Task: estimate the ML-r²SCAN+rVV10 result for monolayer ZrS3 on NbN(100).
Answer: unrelaxed W_sep 2.65 J/m^2

Task: estimate the ML-r²SCAN+rVV10 result for the Ga(010)/1L-α-In₂Se₃ (tetrahedral In down) contact.
Answer: unrelaxed W_sep 0.47 J/m^2

Task: estimate the ML-r²SCAN+rVV10 result for the Rh(100)/1L-GaTe contact.
Answer: unrelaxed W_sep 1.64 J/m^2

Task: estimate the ML-r²SCAN+rVV10 result for the ZrSiSe/1L-GaTe contact.
Answer: unrelaxed W_sep 0.28 J/m^2

Task: estimate the ML-r²SCAN+rVV10 result for monolayer phosphorene on Ru(10-10).
Answer: unrelaxed W_sep 5.21 J/m^2

Q: What does ML-r²SCAN+rVV10 give for the RhTe₂/1L-ZrS₂ contact?
A: The unrelaxed W_sep is 0.28 J/m^2.

Task: estimate the ML-r²SCAN+rVV10 result for the Re(10-10)/1L-PdSe₂ contact.
Answer: unrelaxed W_sep 5.24 J/m^2

Q: What does ML-r²SCAN+rVV10 give for the graphite/1L-BiOI contact?
A: The unrelaxed W_sep is 0.26 J/m^2.

Q: What does ML-r²SCAN+rVV10 give for the ZrTe₂/1L-PtTe₂ contact?
A: The unrelaxed W_sep is 0.26 J/m^2.

Q: What does ML-r²SCAN+rVV10 give for monolayer GaS on TaN(100)?
A: The unrelaxed W_sep is 2.09 J/m^2.

Task: estimate the ML-r²SCAN+rVV10 result for the Nb₂CS₂/1L-HfSe₂ contact.
Answer: unrelaxed W_sep 0.28 J/m^2

Task: estimate the ML-r²SCAN+rVV10 result for the Ni(111)/1L-GaTe contact.
Answer: unrelaxed W_sep 1.14 J/m^2